Predictions of a model fitted to DFT for real and hypothetical materials:

With an ML model of the study of adsorption in HSE06 (starting from r²SCAN's structures), we obtain for Ca4S3(100) surface (#220) a ΔE_H* (HSE06) of -0.93 eV. With ML-DFT-HSE06, we obtain for GaGe3N5 (#4) an estimated Eg of 3.34 eV.